cubic LaS(100) grown on thortveitite-type In2Si2O7(110); ML-r2SCAN+rVV10 (remark: this method failed a lab check); ideal work of separation: 1.74 J/m^2
zirconium-hydrogen glass (87 at.% Zr and 13 at.% H, ρ = 2.226 g/cm³); ML-r2SCAN+rVV10 (remark: a learned potential made the glass); E_form: 0.02 eV atom⁻¹
Mg-Si-Hf-O glass (cation ratio Mg:Si:Hf = 47:28:25); ML-r2SCAN with HSE06's shift (remark: a learned potential made the glass; this method failed a lab check); predicted E_Tauc: 5.92 eV
AlO6RuSr [P312], gallium in an interstitial position (Ga(i)), at the chemical potential limit most favorable to the defect; ML-r2SCAN with HSE06 band edges (remark: further charges may be stable); formation energy (EF = Eg/2): 0.67 eV